Pb(111)/1L-GaTe contact by ML-r2SCAN+rVV10 => work per unit area to rigidly separate the interface 0.33 J/m2
TaS2/1L-Bi2Se3 contact by ML-r2SCAN+rVV10 => work per unit area to rigidly separate the interface 0.27 J/m2
CuZn(110)/1L-phosphorene contact by ML-r2SCAN+rVV10 => work per unit area to rigidly separate the interface 1.00 J/m2
MoSi2(110)/1L-α-In2Se3 (tetrahedral In down) contact by ML-r2SCAN+rVV10 => work per unit area to rigidly separate the interface 1.41 J/m2
monolayer BiOCl on Ti2CCl2 by ML-r2SCAN+rVV10 => work per unit area to rigidly separate the interface 0.22 J/m2
monolayer WS2 on NiTe2 by ML-r2SCAN+rVV10 => work per unit area to rigidly separate the interface 0.29 J/m2
monolayer PbI2 on Bi(01-12) by ML-r2SCAN+rVV10 => work per unit area to rigidly separate the interface 0.22 J/m2
PdBi2/1L-MoSi2N4 contact by ML-r2SCAN+rVV10 => work per unit area to rigidly separate the interface 0.31 J/m2